Estimated by a model fitted to DFT

1. tetragonal Cr5B3 (112) on a hexagonal Sr3GaN3 (0001) substrate: ML-estimated r2SCAN+rVV10 (remark: this method failed a lab check: work of separation) W_sep 2.66 J/m^2
2. Ta (110) bonded to Al-terminated Nb2AlC (0001) (211 MAX structure): ML-estimated r2SCAN+rVV10 (remark: this method has passed no lab check, and failed one on pairs that react) W_sep 4.4 J/m^2
3. Al(001) on MgTiO3(10−14) (ilmenite structure): ML-estimated r2SCAN+rVV10 (remark: this method failed a lab check: a work of adhesion's change between two substrates) W_sep 1 J/m^2
4. hexagonal Y5Ge3 (0001) on a face-centered cubic Pd (111) substrate: ML-estimated r2SCAN+rVV10 W_sep 3.72 J/m^2
5. I4/mmm Ba2ZnN2(101) on P63mc CuI(10-10): ML-estimated r2SCAN+rVV10 W_sep 0.42 J/m^2
6. orthorhombic BiTi8O7 (010) on an orthorhombic SnS (100) substrate: ML-estimated r2SCAN+rVV10 (remark: this method failed a lab check: work of separation) W_sep 0.65 J/m^2
7. hexagonal SrCuAs (10-12) on a t-ZrO2 (101) substrate: ML-estimated r2SCAN+rVV10 W_sep 0.99 J/m^2
8. orthorhombic Ta3S2 (010) on a hexagonal AuSn (10-10) substrate: ML-estimated r2SCAN+rVV10 W_sep 0.49 J/m^2
9. cubic ScSe (100) on a CaF2-type NiSi2 (111) substrate: ML-estimated r2SCAN+rVV10 W_sep 1.66 J/m^2
10. hexagonal Sr (0001) on an orthorhombic LaRhO3 (110) substrate: ML-estimated r2SCAN+rVV10 (remark: this method failed a lab check: work of separation) W_sep 3.11 J/m^2
11. hexagonal LiPd (10-10) on an orthorhombic ZrTe5 (010) substrate: ML-estimated r2SCAN+rVV10 W_sep 1.4 J/m^2
12. chalcopyrite MgGeP2 (100) on a cubic ZnGa2O4 (111) substrate: ML-estimated r2SCAN+rVV10 W_sep 2.25 J/m^2
13. I4/mcm Fe2B(001) on P41212 SiO2(001): ML-estimated r2SCAN+rVV10 (remark: this method failed a lab check: work of separation) W_sep 2.47 J/m^2
14. Pm-3m TiRu(110) on Pnnm CaCl2(110): ML-estimated r2SCAN+rVV10 (remark: this method failed a lab check: work of separation) W_sep 0.7 J/m^2
15. R-3m Bi4Se3(0001) on Pnma Sb2S3(100): ML-estimated r2SCAN+rVV10 (remark: this method failed a lab check: work of separation) W_sep 0.26 J/m^2
16. trigonal CaMg2As2 (0001) on a cubic Mg2Si (111) substrate: ML-estimated r2SCAN+rVV10 W_sep 1.59 J/m^2